tetragonal Cu (copper) [I4/mmm], Nb in dilute solid solution by ML-r2SCAN → dissolution energy from the elemental solute 1.30 eV
Nb (niobium), Zn in dilute solid solution by ML-r2SCAN → dissolution energy from the elemental solute -0.06 eV